Approximate values: calculated results with some random noise added.

As for Fm-3m PbSe(110) on F-43m GaP(110), the conduction offset (film less substrate) with approximate r²SCAN+rVV10 with HSE06 band edges comes out at -1.17 eV.
At the approximate HSE06 level, the transition level below conduction band (-1/-3) for C on O's site next to interstitial H in monoclinic HfO2 (P21/c) is about 0.03 eV.
We consider the Na_Cd-Na_Cd complex in zinc-blende cadmium telluride (remark: a lower state of Na_Cd–Na_Cd(0) may be missing), for which the approximate HSE06 binding energy (positive if they attract) (between neutral defects) is about 0.95 eV.
The migration barrier (in all three dimensions) obtained with approximate r²SCAN for migration of the Na interstitial in zinc-blende gallium antimonide (F4̄3m, +1 charge state) is 1.05 eV.
If you need the segregation energy per defect for a Σ11(113) Rh GB with N inserted interstitially at position 1, approximate r²SCAN gives 0.0 eV.
The value we adopt for the approximate r²SCAN+rVV10 with HSE06 band edges valence offset (film less substrate) of Ga₇Te₁₀(011̄2) on top of orthorhombic SrZrO₃(001) is about 2.89 eV.
With the approximate r²SCAN functional, the binding energy (positive if they attract) (N_O(+1) + S_O(0) → N_O–S_O(+1)) for N on O's site next to S on O's site in wurtzite ZnO (P63mc) (remark: N_O–S_O can rearrange into a lower defect) works out to about 0.47 eV.
With approximate r²SCAN with HSE06 band edges, the electron barrier for TiB on Ge(110) (remark: this method failed its lab check) is 0.63 eV.
Density functional theory with approximate HSE06 puts the binding energy (positive if they attract) (Fermi level at the host's own trapped hole's level) for the Y_Hf-Y_Hf complex in ordered Hf₀.₅Zr₀.₅O₂ (Pc, ordered alloy structure) (remark: the host may rearrange around Y_Hf–Y_Hf(+2); the host may rearrange around Y_Hf(+1)) at about 0.87 eV.
Next is the V_N-Ge_Si complex in beta-silicon nitride, where approximate PBE0 puts the transition level above valence band (-2/-3) at about 5.51 eV.
If approximate HSE06 is used for the V_Ga-Mg_Ga complex in zinc-blende gallium arsenide (F4̄3m) (remark: Mg_Ga–v_Ga(0) can rearrange into a lower defect; the host may rearrange around Mg_Ga–v_Ga(0); Mg_Ga–v_Ga can rearrange into a lower defect; v_Ga can rearrange into a lower defect), the resulting binding energy (positive if they attract) (Mg_Ga(-1) + v_Ga(0) + h⁺ → Mg_Ga–v_Ga(0)) is 1.41 eV.
When Ru-vacancy-assisted migration of Ru-site Ga in hcp ruthenium (P6₃/mmc) is treated with approximate r²SCAN, the vacancy formation energy is about 3.02 eV.
Estimated shift of the band offsets (GaP less Si) for the GaP/Si(001) heterojunction with Mg replacing an interfacial Si atom (1.69 x 10^14 cm^-2) (approximate HSE06): about 0.47 eV.
The approximate HSE06 (Ansatz, unrelaxed) prediction for the segregation energy from the bulk of B for Si in plane 5 (site 1, with 4 Si as neighbours) at a contact of amorphous Ti0.50Si0.50 on Si, sample 1 is -0.9 eV.
What does approximate r²SCAN give for the solute-vacancy binding energy (positive if they attract) of Ru-vacancy-assisted migration of Ru-site Ga in hcp ruthenium (P6₃/mmc)? 0.32 eV.
With exchange and correlation described by approximate r²SCAN with hybrid band edges, the hole barrier for the SiO₂/InAlAs₂ heterojunction (remark: a learned potential made the glass; this method failed its lab check) is about 4.63 eV.
